Values estimated by a neural network for known or invented materials.

ML-HSE06 + SOC predicts that a SiGe (12.5% Ge)/SiGe (25% Ge) heterostructure, (110) orientation, at the in-plane lattice constant of ZnSe (remark: this method failed a lab check) has a valence band lineup (Si0.875Ge0.125 measured from Si0.75Ge0.25) of -0.06 eV.
ML-HSE06 + SOC predicts that Si0.71875Ge0.28125/AlAs0.5P0.5 on GaAs(001) (remark: this method failed a lab check) has a valence band lineup (Si0.71875Ge0.28125 measured from AlAs0.5P0.5) of 0.80 eV.